To the reader: each result here is what a machine-learned model estimates the named functional would give, not a calculation or measurement. Some random noise has been added.

This section concerns one C atom in place of a host Si atom at the buried interface of CoSi-covered Si(110) (remark: an idealized interface), whose dopant segregation energy in ML-r2SCAN is about -0.6 eV.
For the interface segregation energy (lowest-energy interface site minus semiconductor bulk site) for interstitial Pt at the junction of NbH2 and Si(110) (remark: an idealized interface), the ML-r2SCAN value is -2.62 eV.
The segregation energy (final minus initial energy as the dopant leaves the semiconductor interior for the best interface site) obtained with ML-r2SCAN for one C atom in an interstitial position at the Co/Si(001) interface (remark: an idealized interface) is -0.8 eV.
In ML-r2SCAN, the segregation energy associated with the Ni3Ge/Ge(111) interface with the Sb-on-Ge substitution (remark: an idealized interface) is -1.14 eV.
